# Properties predicted by machine learning for real and hypothetical materials (not simulated directly)

ML-r²SCAN+rVV10 run on amorphous La57Zn30B13 oxide (remark: a learned potential made the glass) finished: mean cationic coordination number ⟨CN⟩ = 5.52
ML-r²SCAN shifted to the HSE06 gap run on Ca5Al6O14 (space group Cmc21) finished: predicted E_onset − E_g = 0.265 eV
ML-r²SCAN+U shifted to the HSE06 gap run on Y8Cu4MnFe3O20 (space group Pm) finished: birefringence in the long-wavelength limit = 0.102
ML-r2SCAN meta-GGA run on CuZn2GaSe4 (space group #121) finished: mean sound speed = 2.68 km s⁻¹
ML-r²SCAN+rVV10 and r²SCAN run on Sr5Ga4Te4S7 (space group #44) finished: energy-harvesting figure of merit FOM_max = 1.06 GPa
ML-r2SCAN meta-GGA run on La2Cu3Ge6 (space group #63) finished: density = 7.19 g/cm3
ML-r2SCAN meta-GGA run on Sr3Y4Ge2 (space group C2/m) finished: Young's modulus E = 47.3 GPa
ML-r²SCAN+rVV10 with HSE06 band edges run on KPd2Se3 (space group #164), N substituting for Se (N_Se) (remark: further charges may be stable) finished: (-1/0) acceptor level below the conduction band = 0.23 eV
ML-r2SCAN meta-GGA run on Sc5Ag6La (space group #71) finished: B/G = 2.83
ML-r²SCAN+rVV10 run on CsMnLaSe3 (space group #63) finished: splitting between the lowest CB and the next like-spin CB = 0.03 eV
ML-r²SCAN with spin–orbit coupling run on SrHgSnSe4 (space group #40) finished: spin splitting of the valence band = 0.29 meV
ML-r2SCAN meta-GGA run on Zr6MnSn (space group P4/mmm) finished: product of resistivity and mean free path = 19.9 ×10⁻¹⁶ Ω m²